Estimates, from a fitted model

Each compound, then its ML-estimated coefficient of linear thermal expansion [10⁻⁶/K]
Sn0.93Ge0.07Te: 19
CeTlO3F (P-62c, hexagonal): 11
ZnPtSO5: 11
Cr3N2 (chromium nitride): 10
H2P2BaO7: 21
CdTl3Br5 (cadmium thallium bromide): 30
Sr3Bi6S6O10: 14
Mo3Se4Cl30: 33